Estimates from a network trained on simulations for known or invented materials:

ML-r2SCAN run on amorphous W58B35N4Ta3 (remark: a learned potential made the glass; the modulus is about 15% above a fully relaxed glass's) finished: Young's modulus = 295 GPa